Estimated by a model fitted to DFT

When C2/m TaTe2(20-1) on R-3m B13C2(0001) is calculated with ML-r2SCAN+rVV10, the interfacial work of separation is 1.19 J/m2.